Surrogate-model predictions

estimated HSE06 gives interstitial H next to interstitial Mn in monoclinic HfO2 a binding energy, neutral complex from neutral partners of 2.13 eV.

ML-HSE06 predicts that the first-neighbour pair formed by the Zr_In substitutional defect and one S atom in place of a host O atom in bixbyite In2O3 (Ia-3) has a binding energy of the +7 complex of -1.63 eV.

surrogate HSE06 gives the first-neighbour pair formed by Fe on the Ti sublattice and the Nb_Ti substitutional defect in anatase TiO2 a binding energy evaluated at the conduction band's bottom of 0.24 eV.

ML-estimated HSE06 gives S substituting for O next to Si at an O site in quartz-type GeO2 a Fermi-level-dependent binding energy at the conduction band's bottom of 0.93 eV.